formula	space group	method	remark	result
RaUZrO6	P-31c	ML-r2SCAN shifted to the HSE06 gap	-	estimated absorption threshold measured from the band-gap energy 0.316 eV
Mn4Ga7Ge3C2	F-43m	ML-DFT-r2SCAN	-	ε2^inter(0.5 eV) 46
hexagonal Nb₂Mn₃Ir	P6₃/mmc	ML-DFT-r2SCAN	-	real part of the dielectric function at 633 nm 1.4
tetragonal BaSr₃Bi₄Se₄S₆	P4̄	ML-r2SCAN+SOC	-	spin splitting of the valence band 0.43 meV
orthorhombic Ba₂ZnO₃	Immm	ML-DFT-HSE06	-	refraction index 1.99
monoclinic Sr₅Ti₄P₁₀C₆S₁₀	P2₁/c	ML-DFT-r2SCAN	-	density of states effective mass for electrons 4.3 m_0
hafnium nitride (001) (rock salt type)/platinum (111) interface	-	ML-r2SCAN+rVV10	this method failed a lab check	metal–substrate work of adhesion Wa (not exceeding 2σ_metal) 4.23 J m⁻²
orthorhombic CaGe₂O₃	Pnma	ML-r2SCAN+SOC	-	conduction band spin-splitting energy 0.0 meV